Estimates, from a fitted model

Columns: ML-estimated effective mass of electrons [m₀]; ML-estimated indentation hardness [GPa]; ML-estimated volume per atom V₀ [Å³/atom]; ML-estimated energy gap [eV]; ML-estimated rigidity modulus [GPa]
Hg0.87Ge0.13S 0.140 1.0 23.9 1.5 15
Nd1.8Ce0.2CuO4 1.11 7.4 13.29 1.8 69
TbCd3As3 0.166 2.7 24.6 0.51 30
Cd1.45In1.1P0.018Sn0.432O4 0.204 6.5 12.87 2.9 52
Pb0.99Eu0.01Te [Fm-3m] 0.055 0.36 33.3 0.34 23